Estimated by a model fitted to DFT

Calculations on Nb₃Pt (100) on ZnAs (100) with ML-r²SCAN+rVV10 (remark: this method failed a lab check: work of separation) yield a separation work of 3.16 J/m².